Surrogate-model predictions

When a film of α-SnWO4(010) on rhombohedral LiCoO2(0001) is calculated with ML-r²SCAN+rVV10, the work of separation W_sep is 1.02 J m⁻².
We ran ML-r²SCAN+rVV10 on a film of C15 YPt2(110) on hexagonal TiB2(0001) and found that its work of separation W_sep is 4.98 J m⁻².
When a film of CsCl-type LiTl(100) on tetragonal TaO2(100) is calculated with ML-r²SCAN+rVV10, the work of separation W_sep is 1.28 J m⁻².
We ran ML-r²SCAN+rVV10 on Fm-3m NdTe(100) on P-6m2 WC(10-10) and found that its work of separation W_sep is 2.24 J m⁻².
We ran ML-r²SCAN+rVV10 on a film of cubic Cu3TaSe4(100) on orthorhombic SrBi2Ta2O9(100) and found that its work of separation W_sep is 0.63 J m⁻².
We ran ML-r²SCAN+rVV10 on P4/mmm MnAl(001) on C2/m Nb6C5(021) and found that its work of separation W_sep is 3.71 J m⁻².
When a film of trigonal Pd3P2S8(0001) on orthorhombic Ca3SiO(110) is calculated with ML-r²SCAN+rVV10, the work of separation W_sep is 0.99 J m⁻².
When a film of cubic InP(110) on cubic ZnSe(110) is calculated with ML-r²SCAN+rVV10, the work of separation W_sep is 1.39 J m⁻².
When a film of cubic YbHg(100) on fcc Au(100) is calculated with ML-r²SCAN+rVV10, the work of separation W_sep is 2.98 J m⁻².
When a film of cubic LaPd3(111) on CsCl-type TbZn(110) is calculated with ML-r²SCAN+rVV10, the work of separation W_sep is 2.46 J m⁻².
When P63/mmc NiSb(10-11) on Fm-3m ThN(100) is calculated with ML-r²SCAN+rVV10, the work of separation W_sep is 2.52 J m⁻².
We ran ML-r²SCAN+rVV10 on a film of tetragonal MoSi2(110) on cubic CsHgF3(100) (remark: this method failed a lab check: work of separation) and found that its work of separation W_sep is 2.14 J m⁻².
We ran ML-r²SCAN+rVV10 on a film of loellingite FeAs2(101) on tetragonal PbTiO3(210) and found that its work of separation W_sep is 1.15 J m⁻².
We ran ML-r²SCAN+rVV10 on C2/m TaSb2(20-1) on Pmmn Cu3Sn(100) and found that its work of separation W_sep is 1.45 J m⁻².
We ran ML-r²SCAN+rVV10 on a film of TiSi2(010) (Cmcm) on hexagonal NbSi2(10-10) and found that its work of separation W_sep is 3.34 J m⁻².
We ran ML-r²SCAN+rVV10 on a film of cubic CoSi2(111) on rhombohedral Bi3Se4(0001) and found that its work of separation W_sep is 1.18 J m⁻².